In place of calculations or measurements, all entries below give a machine-learned model's estimate of what the named method would yield. Some random noise has been added.

For reference, the surrogate r2SCAN segregation energy (energy change on moving the dopant from inside the semiconductor to its most stable interface site) for a single Ru interstitial at the YSi/SiGe(110) interface (remark: an idealized interface) is -2.31 eV.
Surrogate r2SCAN interfacial segregation energy (energy at the preferred interface site, taking the semiconductor interior as zero) for Sb on the Si sublattice at the boundary between Si(111) and a film of YTe (remark: an idealized interface): about -2.25 eV.
If surrogate r2SCAN is used for substitutional Se on the Si site placed at the Ti2In5-on-Si(001) interface (remark: an idealized interface), the resulting interface segregation energy (lowest-energy interface site minus semiconductor bulk site) is about -2.3 eV.
Evaluating the dopant segregation energy (positive if the dopant prefers the semiconductor interior to every interface site) for Te occupying one Ge site at the interface between Ga (α-gallium) and Ge(001) (remark: an idealized interface) with surrogate r2SCAN gives -1.9 eV.
With exchange and correlation described by surrogate r2SCAN, the interface segregation energy (referenced to the dopant inside the semiconductor, negative if the best interface site attracts it) for one N atom in an interstitial position at the RuO2/Si(110) interface (remark: an idealized interface) is -2.2 eV.
At the surrogate r2SCAN level, the dopant segregation energy for the Se-on-Si substitution placed at the TiAl2-on-Si(111) interface (remark: an idealized interface) is -1.63 eV.
For one Sn atom in place of a host Si atom at the interface that SiGe(110) forms with Gd (remark: an idealized interface), we find the surrogate r2SCAN solute segregation energy (energy with the dopant at its preferred interface site less that with it in the semiconductor) to be -0.62 eV.
Based on surrogate r2SCAN, the segregation energy (final minus initial energy as the dopant leaves the semiconductor interior for the best interface site) for Sn occupying one Si site placed at the TiNi-on-SiGe(110) interface (remark: an idealized interface) is estimated at about -0.7 eV.
The surrogate r2SCAN result for the energy of segregation (dopant at the optimal interface site minus dopant in the semiconductor) of Hf at an interstitial site at the plane of contact between Ru2Si (Co2Si type) and SiGe(110) (remark: an idealized interface) is about -2.36 eV.
When an interstitial H atom sitting between the ScSn2 (relaxed from COD 2003934) film and the Si(110) surface (remark: an idealized interface) is treated with surrogate r2SCAN, the segregation energy per dopant atom is -1.39 eV.
For the Hf_i defect at the interface of CaGe on Si(110) (remark: an idealized interface), surrogate r2SCAN gives the segregation energy per atom (most stable interface position minus a position inside the semiconductor) as about -1.5 eV.
Surrogate r2SCAN predicts the bulk-to-interface segregation energy for the Pd_i defect at the interface that Ge(111) forms with Y5Ge3 (remark: an idealized interface) to be -2.8 eV.
Question: For an extra Hf atom between lattice sites at the boundary between Si(111) and a film of TiOs (remark: an idealized interface), what is the interfacial segregation energy in surrogate r2SCAN? Answer: -3.1 eV.
